Surrogate-model predictions

ML-predicted r2SCAN+rVV10 gives BeS (110) on RuGe (110) a work of separation per unit area of 1.16 J m⁻².
ML-predicted r2SCAN+rVV10 gives RuO2 (101) on LiC (011) (remark: this method failed a lab check: work of separation) a work of separation per unit area of 1.72 J m⁻².
ML-predicted r2SCAN+rVV10 predicts that LaMg (110) on RuB2 (110) has a work of separation per unit area of 3.41 J m⁻².
ML-predicted r2SCAN+rVV10 gives rhombohedral BaTiO3 (11-20) on Sr2Nb2O7 (010) a work of separation per unit area of 1.04 J m⁻².
ML-predicted r2SCAN+rVV10 gives Pd13Te3 (100) on MnGa (001) a work of separation per unit area of 3.73 J m⁻².
ML-predicted r2SCAN+rVV10 predicts that Rb2HgO2 (001) on AgScSe2 (0001) has a work of separation per unit area of 0.82 J m⁻².
ML-predicted r2SCAN+rVV10 gives the interface between W (110) and CaWO4 (112) (scheelite structure) (remark: this method failed a lab check: a work of adhesion's change between two substrates) an interface separation energy of 1.21 J m⁻².
ML-predicted r2SCAN+rVV10 gives Pm-3m Ti3AlC(111) on R-3c Ni3C(01-12) a work of separation per unit area of 4.75 J m⁻².
ML-predicted r2SCAN+rVV10 predicts that CoGe2 (110) on ZnCl2 (100) (remark: this method failed a lab check: work of separation) has a work of separation per unit area of 0.96 J m⁻².
ML-predicted r2SCAN+rVV10 gives Co2MnSi (110) on CuInSe2 (110) (remark: this method failed a lab check: work of separation) a work of separation per unit area of 1.84 J m⁻².
ML-predicted r2SCAN+rVV10 predicts that the interface between In (101) and Ta2C (01−12) (anti-CdI2 structure) (remark: this method has passed no lab check, and failed one on pairs that react) has an interface separation energy of 2.76 J m⁻².
ML-predicted r2SCAN+rVV10 predicts that LaPd3 (111) on Cu2ZnSiTe4 (103) (remark: this method failed a lab check: work of separation) has a work of separation per unit area of 1.78 J m⁻².
ML-predicted r2SCAN+rVV10 gives PdCoO2 (01-15) on AgInSe2 (101) (remark: this method failed a lab check: work of separation) a work of separation per unit area of 1.52 J m⁻².
ML-predicted r2SCAN+rVV10 predicts that hexagonal C (0001) on NbTe2 (20-1) has a work of separation per unit area of 0.35 J m⁻².
ML-predicted r2SCAN+rVV10 predicts that Pm-3m HfRu(110) on Cc Ga2Se3(010) (remark: this method failed a lab check: work of separation) has a work of separation per unit area of 2.1 J m⁻².
ML-predicted r2SCAN+rVV10 predicts that ScF3 (110) on LaFeO3 (100) has a work of separation per unit area of 2.19 J m⁻².
ML-predicted r2SCAN+rVV10 predicts that Fd-3m PrPt2(100) on Fd-3m HfMo2(110) has a work of separation per unit area of 4.09 J m⁻².
ML-predicted r2SCAN+rVV10 gives V2C (110) on ZnSe2 (110) (remark: this method failed a lab check: work of separation) a work of separation per unit area of 3.8 J m⁻².
ML-predicted r2SCAN+rVV10 predicts that Ni2Si (001) on RuAl (100) has a work of separation per unit area of 5.21 J m⁻².
ML-predicted r2SCAN+rVV10 predicts that ScB2 (11-20) on SiO2 (110) (I-42d) (remark: this method failed a lab check: work of separation) has a work of separation per unit area of 2.49 J m⁻².
ML-predicted r2SCAN+rVV10 gives the interface between Be (0001) and TiO2-terminated SrTiO3 (001) (cubic perovskite structure) (remark: this method failed a lab check: a work of adhesion's change between two substrates) an interface separation energy of 1.24 J m⁻².
ML-predicted r2SCAN+rVV10 predicts that Ni3Se2 (01-12) on MgRh2O4 (110) (remark: this method failed a lab check: work of separation) has a work of separation per unit area of 1.94 J m⁻².
ML-predicted r2SCAN+rVV10 predicts that Ta5N6 (10-10) on CuBS2 (101) (remark: this method failed a lab check: work of separation) has a work of separation per unit area of 2.73 J m⁻².
ML-predicted r2SCAN+rVV10 gives Ti3Se4 (10-10) on TiAl3 (101) a work of separation per unit area of 1.81 J m⁻².